Properties predicted by machine learning for real and hypothetical materials.

Within ML-r2SCAN+rVV10, amorphous Ta51Y49 oxide (remark: a learned potential made the glass) is found to have an elastic modulus (E) of 106 GPa. Within ML-r2SCAN+rVV10, MgZn2CoSb3 in P4/nmm is found to have an estimated bandgap of 0.0 eV. Within an ML model of a dielectric-dependent hybrid+SOC, Ba0.5Pb0.5HfO3/LaIn0.5Lu0.5O3 on KTaO3(001) (remark: this method failed a lab check) is found to have a conduction-band edge of the second layer above that of the first layer of 2.2 eV. CoIn2 in No. 139 was studied in ML-DFT (r2SCAN), where its mean linear CTE at 300 K equals 16 10⁻⁶/K.